Estimates for ideal, clean interfaces

Calculations on P-3m1 HfTe2(0001) on Pmmn Ag3Sn(100) with ML-estimated r2SCAN+rVV10 yield a work per unit area to separate the interface into two free surfaces of 0.55 J/m2. With ML-estimated r2SCAN+rVV10, we obtain for FeBO3(10-11) deposited on SnS(100) a work per unit area to separate the interface into two free surfaces of 0.53 J/m2. With ML-estimated r2SCAN+rVV10, we obtain for Fm-3m Pt(110) on Fm-3m Mg2Ge(110) (remark: this method failed a lab check: work of separation) a work per unit area to separate the interface into two free surfaces of 3.82 J/m2. With ML-estimated r2SCAN+rVV10, we obtain for Zr5Si3(10-10) deposited on RuSi(110) (remark: this method failed a lab check: work of separation) a work per unit area to separate the interface into two free surfaces of 4.17 J/m2. With ML-estimated r2SCAN+rVV10, we obtain for Ca(001) bonded to Ga2O3(010) (β-gallia structure) (remark: this method failed a lab check: a work of adhesion's change between two substrates) a reversible work per unit area to separate the interface into two free surfaces of 3.06 J/m2. With ML-estimated r2SCAN+rVV10, we obtain for Ta2C(01-11) deposited on CuAlTe2(001) (remark: this method failed a lab check: work of separation) a work per unit area to separate the interface into two free surfaces of 1.81 J/m2. Calculations on MoSi2(101) deposited on Rh(110) with ML-estimated r2SCAN+rVV10 yield a work per unit area to separate the interface into two free surfaces of 5.38 J/m2. Calculations on CrSb(10-10) deposited on TaSi2(0001) with ML-estimated r2SCAN+rVV10 yield a work per unit area to separate the interface into two free surfaces of 2.51 J/m2. With ML-estimated r2SCAN+rVV10, we obtain for ZrTe(10-11) deposited on Pd7Se4(010) a work per unit area to separate the interface into two free surfaces of 2.76 J/m2. Calculations on LiGa(110) deposited on LaNi2(110) with ML-estimated r2SCAN+rVV10 yield a work per unit area to separate the interface into two free surfaces of 2.18 J/m2. With ML-estimated r2SCAN+rVV10, we obtain for TlF3(101) deposited on NaYS2(0001) a work per unit area to separate the interface into two free surfaces of 1.31 J/m2. With ML-estimated r2SCAN+rVV10, we obtain for HfSi2(010) deposited on Cu(110) a work per unit area to separate the interface into two free surfaces of 3.93 J/m2. Calculations on SrPd5(10-10) deposited on RbSmSe2(10-11) with ML-estimated r2SCAN+rVV10 (remark: this method failed a lab check: work of separation) yield a work per unit area to separate the interface into two free surfaces of 1.18 J/m2. With ML-estimated r2SCAN+rVV10, we obtain for Pbam Ru5Si3(010) on Pnnm Ti2Se(010) a work per unit area to separate the interface into two free surfaces of 4.13 J/m2. With ML-estimated r2SCAN+rVV10, we obtain for TaS2(0001) deposited on InI(010) (remark: this method failed a lab check: work of separation) a work per unit area to separate the interface into two free surfaces of 0.48 J/m2. Calculations on MoSi2(001) deposited on LaSb(100) with ML-estimated r2SCAN+rVV10 yield a work per unit area to separate the interface into two free surfaces of 1.76 J/m2. Calculations on hexagonal Co(0001) deposited on Cr2AlC(10-10) with ML-estimated r2SCAN+rVV10 yield a work per unit area to separate the interface into two free surfaces of 2.63 J/m2. With ML-estimated r2SCAN+rVV10, we obtain for RuB2(001) deposited on Sc2C(10-10) a work per unit area to separate the interface into two free surfaces of 3.46 J/m2. Calculations on Zn(10-10) deposited on RbCl(110) with ML-estimated r2SCAN+rVV10 (remark: this method failed a lab check: work of separation) yield a work per unit area to separate the interface into two free surfaces of 0.32 J/m2. Calculations on BaZrO3(100) deposited on YSF(10-10) with ML-estimated r2SCAN+rVV10 yield a work per unit area to separate the interface into two free surfaces of 0.6 J/m2. With ML-estimated r2SCAN+rVV10, we obtain for MoP(10-11) deposited on OsAs2(010) (remark: this method failed a lab check: work of separation) a work per unit area to separate the interface into two free surfaces of 2.59 J/m2. Calculations on P63/mcm Zr5Si3(10-10) on Fm-3m CaS(100) with ML-estimated r2SCAN+rVV10 (remark: this method failed a lab check: work of separation) yield a work per unit area to separate the interface into two free surfaces of 1.32 J/m2. With ML-estimated r2SCAN+rVV10, we obtain for Pnma IrSi(011) on R-3m RbHoS2(0001) (remark: this method failed a lab check: work of separation) a work per unit area to separate the interface into two free surfaces of 0.32 J/m2. Calculations on PtSi(011) deposited on BaNbO3(110) with ML-estimated r2SCAN+rVV10 yield a work per unit area to separate the interface into two free surfaces of 1.58 J/m2.